Properties predicted by machine learning for materials that may not exist (not first-principles results)

Q: What does ML-r²SCAN+U shifted to the HSE06 gap give for K3MoF8 (space group Cmc21)?
A: The refractive index along the c axis at 589 nm is 1.56.

Q: What does ML-DFT (r2SCAN) give for MgCuZr4 (space group P4/mmm, tetragonal)?
A: The daylight transmission at 10 nm thickness is 19.4 %.